Estimates from a network trained on simulations for real and hypothetical materials (not first-principles results).

The (0001) surface of Cu6Zn8Ga (R-3) was studied in ML-r²SCAN, where its work function equals 4.43 eV.

Within ML-r2SCAN+rVV10, orthorhombic C4H4AgF4N2SeO (Cmce) (remark: without LO-TO splitting) is found to have a maximum zone-center phonon frequency (no LO-TO splitting) of 3490 1/cm.

the interface between NbNi3 and AlN(000-1) was studied in ML-r²SCAN, where its energy per unit interface area equals 2.45 J m-2.

Zr5Ge3 on ZnSe(110) was studied in ML-r2SCAN with HSE06 band edges (remark: this method failed a lab check), where its Φ_Bn equals 0.54 eV.

cubic yttrium arsenide Y4As3 (I-43d) was studied in ML-r2SCAN, quasi-harmonic to first order, where its α_V/3 at 300 K (r2SCAN) equals 13.1 ppm/°C.

Within ML-r2SCAN with HSE06's shift, amorphous As11Ge9S47Se33 (remark: a learned potential made the glass; this method failed a lab check) is found to have an estimated Tauc bandgap E_g of 1.98 eV.

Al2O3-ZrO2-HfO2 glass (30.7 mol% Al2O3 and 27.5 mol% HfO2, balance ZrO2) was studied in ML-r2SCAN+rVV10 (remark: a learned potential made the glass), where its energy of formation ΔE_f equals -3.48 eV atom⁻¹.

Within ML-HSE06 + spin-orbit coupling, the In0.3125Al0.25Ga0.4375As/In0.5625Al0.4375As0.125P0.875 interface on a (001) Si0.5Ge0.5 substrate (remark: this method failed a lab check) is found to have a ΔE_v (first layer relative to the second layer) of 0.58 eV.

P2O5 (P41212) (at 300 K) was studied in ML-r²SCAN, where its isotopically pure κ_ph equals 7.0 W/(m·K).

A zinc dopant on a calcium site (ZnCa) in orthorhombic calcium titanium nitride CaTiN2 (Pbca) was studied in ML-r2SCAN with HSE06 band edges (remark: further charges may be stable), where its acceptor ionization energy (-1/0) equals 2.74 eV.

Within ML-r2SCAN+rVV10, a Na(110) coating on orthorhombic perovskite-structured LaGaO3(010) (remark: this method failed a lab check) is found to have a work of separation of 1.89 J m-2.

TiO2/MgO-doped SiO2 glass (12 mol% TiO2 and 10 mol% MgO) was studied in ML-r2SCAN+rVV10 (remark: a learned potential made the glass), where its volumetric mass density equals 2.42 g/cm³.

monoclinic gadolinium titanium vanadium nitride GdTiVN4 (Cm) was studied in ML-r²SCAN, where its bulk elastic modulus equals 156 GPa.

Within ML-r²SCAN, Ba2Ir7In (P-4m2) is found to have an estimated band gap E_g of 0.00 eV.

Within ML-r²SCAN, tetragonal NaBaTaNbO5N (P4mm) is found to have an ε_∞ (r2SCAN) of 5.21.

Within ML-r2SCAN+rVV10, tetragonal ordered CdTe0.5S0.5 (P-4m2) (300 K) is found to have an isotopically pure κ_ph of 4.0 W/(m·K).

Within ML-r2SCAN+rVV10, the Fm-3m PbS(100)/P-6m2 MoP(0001) interface (remark: this method failed a lab check) is found to have a work of separation of 2.80 J m-2.

Se75Ge17Ga8 glass was studied in ML-r2SCAN with HSE06's shift (remark: a learned potential made the glass; this method failed a lab check), where its estimated Tauc bandgap E_g equals 1.61 eV.

Within ML-r2SCAN+rVV10, Ta2O5-TiO2-ZrO2 glass (37 mol% Ta2O5 and 4.1 mol% ZrO2, balance TiO2) (remark: a learned potential made the glass) is found to have a volumetric mass density of 6.24 g/cm³.

Within ML-r²SCAN, the tetragonal intermetallic ScPd5Ag2(001) surface (I4/mmm) is found to have a work function of 4.47 eV.

Within ML-r2SCAN+rVV10, a Co(0001) coating on antifluorite-structured Li2O(111) (remark: this method failed a lab check) is found to have a work of separation of 0.66 J m-2.

Within ML-HSE06, monoclinic potassium barium tantalum sulfide KBaTaS4 (P2_1/m) is found to have an estimated band gap E_g of 3.46 eV.

Within ML-r²SCAN, Sb2WO8 (Cm) is found to have an electronic part of the relative permittivity (ε_el) of 4.37.

monoclinic intermetallic Al3Ir8 (C2/m) was studied in ML-r2SCAN+rVV10, where its bulk elastic modulus equals 299 GPa.